Estimates, from a fitted model

For each compound: ML-estimated band gap [eV]; ML-estimated bulk modulus K [GPa]
Ca2CrReO6: 0.32 180
SrHf$_{0.18}$Ti$_{0.82}$O$_{3}$ (space group Pm$\bar{3}$m): 3.26 170
Zn$_{0.14}$Hg$_{0.86}$Te (space group R3m): 0.14 44
Sr$_{2}$C$_{0.92}$Ge$_{0.08}$O$_{4}$: 5.76 72
EuCsGe$_{3}$SbS$_{10}$: 2.16 27
Cs0.3Na2.7SbSe4 (space group I-43m): 2.01 20
CuSe$_{0.98}$S$_{0.02}$O$_{3}$: 2.70 52
BaCu$_{2}$Ge$_{0.57}$Sn$_{0.43}$Se$_{4}$: 1.66 46